Surrogate-model predictions

formula & method & interfacial energy [J m-2] \\
\hline
ZrNi$_3$ in contact with Si(110), with segregated Al & ML-r²SCAN & 0.15 \\